Estimated by a model fitted to DFT

Q: What does ML-predicted HSE06 give for a complex of As replacing an O atom and a V_O vacancy in HfO2 (Pca21) (remark: shallow levels aren't counted)?
A: The transition level above valence band (0/-1) is 4.35 eV.

Task: estimate the ML-HSE06 result for substitutional boron on the carbon sublattice next to a chromium interstitial in 3C-SiC (remark: shallow levels aren't counted).
Answer: +3/+2 level, VBM-referenced 0.27 eV

Task: estimate the ML-predicted HSE06 result for a nearest-neighbor pair of a Zr_Al substitution and Ni in place of one Al atom in α-Al2O3 (remark: shallow levels aren't counted).
Answer: ε(0/-1) above the valence band maximum 5.95 eV

Task: estimate the ML-HSE06 result for the Mo_Ga-V_N complex in wurtzite GaN (remark: shallow levels aren't counted).
Answer: transition level for 0/-1 relative to the VBM 2.95 eV